Estimated by a model fitted to DFT

| compound | space group | case | theory | result |
|---|---|---|---|---|
| germanium | - | Si atom at an interstitial site in the 0 charge state | surrogate HSE06 | migration barrier 0.65 eV |
| zinc-blende gallium(III) phosphide | - | diffusion of interstitial vanadium, q=+3 | surrogate r2SCAN | migration barrier 1.43 eV |
| 3C-SiC | - | interstitial Nb atoms with charge +1 | surrogate r2SCAN | migration barrier 1.69 eV |
| W | Im-3m | W-site N with an adjacent W vacancy, bcc | ML-r2SCAN | energy barrier for diffusion (excluding formation) 1.89 eV |
| Cu2O | Pn-3m | Bi interstitial in charge state +3, cuprite | estimated r2SCAN | migration barrier 0.95 eV |
| Y2O3 | - | interstitial Mn [0], bixbyite | ML-r2SCAN | migration barrier 0.93 eV |
| CaF2 | Fm-3m | Ge interstitial, q = 0, fluorite-type | ML-estimated r2SCAN | migration energy 0.81 eV |
| wurtzite ZnO | - | Si(O) diffusing via V(O) [-2] | ML-estimated r2SCAN | migration barrier 3.02 eV |